Estimates for ideal, clean interfaces

P4132 Mo3Al2C(100) on Ibam Ba2ZnAs2(010)
functional: surrogate r2SCAN+rVV10
remark: this method failed a lab check: work of separation
work of separation: 1.8 J/m²

NiAl(110)/ZrO2(101) (tetragonal zirconia type) interface
functional: surrogate r2SCAN+rVV10
remark: this method failed a lab check: a work of adhesion's change between two substrates
work of separation: 1 J/m²